Estimated by a model fitted to DFT

surrogate HSE06 run on monoclinic HfO₂, Al at the Hf position complexed with an O self-interstitial finished: pairing energy (neutral pair from neutral constituents, positive if bound) = 1.27 eV